According to ML-r2SCAN+rVV10, P21/m Bi2In4S9(001) on R-3m KSmS2(10-14), fit 2 (remark: this method failed a lab check) has a work of separation W_sep of 0.68 J/m^2.

At the ML-r2SCAN+rVV10 level, tetragonal AlInP₂(100) [zincblende (110)] with an orthorhombic CaZrO₃(001) overlayer, lattice match 2 (remark: this method failed a lab check) shows a work of separation W_sep of 1.82 J/m^2.

At the ML-r2SCAN+rVV10 level, tetragonal BaS₃(001) with a rhombohedral LiCoO₂(0001) overlayer (remark: this method failed a lab check) shows a work of separation W_sep of 0.55 J/m^2.

According to ML-r2SCAN+rVV10, cubic RuAl(110) with an A15 W(100) overlayer, lattice match 2 (remark: this method failed a lab check) has a work of separation W_sep of 5.39 J/m^2.

At the ML-r2SCAN+rVV10 level, cubic Ge(111) with an orthorhombic perovskite GdGaO₃(110) overlayer (remark: this method failed a lab check) shows a work of separation W_sep of 1.41 J/m^2.

At the ML-r2SCAN+rVV10 level, hexagonal CaP(101̄0) with an α-Li₂O(111) overlayer (remark: this method failed a lab check) shows a work of separation W_sep of 0.80 J/m^2.

At the ML-r2SCAN+rVV10 level, I41md TaAs(001) on Fm-3m NiSi2(110), fit 2 (remark: this method failed a lab check) shows a work of separation W_sep of 4.06 J/m^2.

At the ML-r2SCAN+rVV10 level, TiSi₂(010) (Fddd) with a hexagonal MoSe₂(0001) overlayer (remark: this method failed a lab check) shows a work of separation W_sep of 0.59 J/m^2.

According to ML-r2SCAN+rVV10, R-3m RbLaO2(0001) on 4H SiC(10-10) (remark: this method failed a lab check) has a work of separation W_sep of 0.40 J/m^2.

At the ML-r2SCAN+rVV10 level, rhombohedral HgIn(101̄4) with an orthorhombic Pd₃Te₂(010) overlayer, lattice match 2 (remark: this method failed a lab check) shows a work of separation W_sep of 1.64 J/m^2.

At the ML-r2SCAN+rVV10 level, cubic K₂Se(111) with a hexagonal Zn(0001) overlayer (remark: this method failed a lab check) shows a work of separation W_sep of 0.39 J/m^2.

According to ML-r2SCAN+rVV10, trigonal SiO₂(101̄0) with a TiSi₂(111) (Fddd) overlayer (remark: this method failed a lab check) has a work of separation W_sep of 2.07 J/m^2.

According to ML-r2SCAN+rVV10, hexagonal Ti₂InN(101̄0) with a tetragonal TiAl(001) overlayer (remark: this method failed a lab check) has a work of separation W_sep of 3.01 J/m^2.

According to ML-r2SCAN+rVV10, cubic TaIr₃(110) with a trigonal SnS₂(0001) overlayer (remark: this method failed a lab check) has a work of separation W_sep of 3.01 J/m^2.

According to ML-r2SCAN+rVV10, cubic Co₂MnGa(110) with a face-centered cubic Au(110) overlayer (remark: this method failed a lab check) has a work of separation W_sep of 3.09 J/m^2.

According to ML-r2SCAN+rVV10, P-1 In4Sn3O12(001) on R-3m MgCN2(01-12) (remark: this method failed a lab check) has a work of separation W_sep of 1.06 J/m^2.

According to ML-r2SCAN+rVV10, orthorhombic Sb₂S₃(100) with an orthorhombic GeSe(100) overlayer (remark: this method failed a lab check) has a work of separation W_sep of 0.28 J/m^2.

According to ML-r2SCAN+rVV10, monoclinic CuAl(101̄) with a monoclinic Pb₂O₃(101̄) overlayer (remark: this method failed a lab check) has a work of separation W_sep of 3.43 J/m^2.

At the ML-r2SCAN+rVV10 level, cubic Si(111) with an orthorhombic SiSe₂(100) overlayer (remark: this method failed a lab check) shows a work of separation W_sep of 0.74 J/m^2.

At the ML-r2SCAN+rVV10 level, cubic BaSnO₃(100) with a tetragonal BAsO₄(100) overlayer, lattice match 3 (remark: this method failed a lab check) shows a work of separation W_sep of 0.49 J/m^2.

According to ML-r2SCAN+rVV10, Im-3m Ta(110) on Pm-3m RbHgF3(100) (remark: this method failed a lab check) has a work of separation W_sep of 4.45 J/m^2.

At the ML-r2SCAN+rVV10 level, zircon-type HfSiO₄(101) with a B1 MgO(100) overlayer, lattice match 3 (remark: this method failed a lab check) shows a work of separation W_sep of 1.38 J/m^2.

According to ML-r2SCAN+rVV10, tetragonal CuInS₂(110) with a tetragonal Cu₂ZnGeSe₄(101) overlayer (remark: this method failed a lab check) has a work of separation W_sep of 0.90 J/m^2.

According to ML-r2SCAN+rVV10, rhombohedral double perovskite Ba₂BiSbO₆(011̄2) with a cubic YB₆(110) overlayer (remark: this method failed a lab check) has a work of separation W_sep of 1.83 J/m^2.